Machine-learning estimates, not calculations

| formula | functional | remark | ideal work of separation [J m⁻²] |
|---|---|---|---|
| Fm-3m Rh(110) on I41/a BaMoO4(001) | ML-predicted r²SCAN+rVV10 | this method failed a lab check: work of separation | 1.17 |
| film of AlTi₄N₃(0001) [P6₃/mmc] on TaB₂(10-11) [P6/mmm] | ML-predicted r²SCAN+rVV10 | - | 4.71 |
| Cu₃Au(111)/PdCoO₂(01−11) | ML-predicted r²SCAN+rVV10 | this method has passed no lab check, and failed one on pairs that react | 2.03 |
| Mo(110)/β-gallia-structured Ga₂O₃(010) | ML-predicted r²SCAN+rVV10 | this method failed a lab check: a work of adhesion's change between two substrates | 2.96 |
| P63/mmc Co(0001) on I4/mmm Sm2O2Te(101) | ML-predicted r²SCAN+rVV10 | this method failed a lab check: work of separation | 1.45 |
| P63/mmc NbSe2(0001) on P42/mnm MgF2(110) | ML-predicted r²SCAN+rVV10 | this method failed a lab check: work of separation | 0.25 |
| film of BaCu₂S₂(101) [Pnma] on BaS₃(100) [P-42₁m] | ML-predicted r²SCAN+rVV10 | - | 1.21 |
| La(111)/C49-structured TiSi₂(001) | ML-predicted r²SCAN+rVV10 | this method has passed no lab check, and failed one on pairs that react | 2.61 |
| Pm-3m FeRh(110) on P63/mcm Zr5Al3C(10-11) | ML-predicted r²SCAN+rVV10 | - | 3.54 |
| CoAl(110)/NaCl(110) | ML-predicted r²SCAN+rVV10 | this method failed a lab check: a work of adhesion's change between two substrates | 0.47 |
| film of NiSb₂(010) [Pnnm] on Fe(100) [Im-3m] | ML-predicted r²SCAN+rVV10 | - | 2.59 |
| film of TiSb₂(110) [I4/mcm] on TiAl(001) [P4/mmm] | ML-predicted r²SCAN+rVV10 | - | 3.02 |
| film of FePd(101) [P4/mmm] on NiMnSb(110) [F-43m] | ML-predicted r²SCAN+rVV10 | - | 2.82 |
| film of GdNbO₄(110) [C2/c] on SrCaGe(101) [Pnma] | ML-predicted r²SCAN+rVV10 | - | 1.71 |
| film of NbGa₃(001) [I4/mmm] on K₃AuO(110) [Pm-3m] | ML-predicted r²SCAN+rVV10 | this method failed a lab check: work of separation | 0.52 |
| Mg(0001)/Sc-ended ScB₂(11−21) | ML-predicted r²SCAN+rVV10 | this method has passed no lab check, and failed one on pairs that react | 1.42 |
| Na(110)/MgWO₄(010) | ML-predicted r²SCAN+rVV10 | this method failed a lab check: a work of adhesion's change between two substrates | 0.56 |
| film of Ca₂SnO₄(111) [Pbam] on SrCN₂(01-12) [R-3m] | ML-predicted r²SCAN+rVV10 | - | 0.85 |
| film of Ag₂O(100) [Pn-3m] on Ba₂ZrO₄(001) [I4/mmm] | ML-predicted r²SCAN+rVV10 | - | 1.34 |
| C2/c SrAl4O7(001) on P6222 CrSi2(10-10) | ML-predicted r²SCAN+rVV10 | - | 1.9 |
| film of Ta₂GaC(0001) [P6₃/mmc] on PtCoO₂(01-12) [R-3m] | ML-predicted r²SCAN+rVV10 | - | 4.32 |
| film of Ag(110) [Fm-3m] on CaZn₂P₂(0001) [P-3m1] | ML-predicted r²SCAN+rVV10 | this method failed a lab check: work of separation | 1.23 |
| P63/mmc SrIn2P2(10-10) on R-3m RbHoS2(10-14) | ML-predicted r²SCAN+rVV10 | - | 0.6 |
| film of Tb(0001) [P6₃/mmc] on Ti₈C₅(0001) [R-3m] | ML-predicted r²SCAN+rVV10 | - | 3.56 |